Approximate values from a learned model (not first-principles results):

AlxGa1−xAs (x = 0.5625)/InxGa1−xAs (x = 0.4375) heterojunction on GaAs(001) / ML-HSE06+SOC (remark: this method failed a lab check) / conduction band lineup (second layer measured from the first layer): -0.7 eV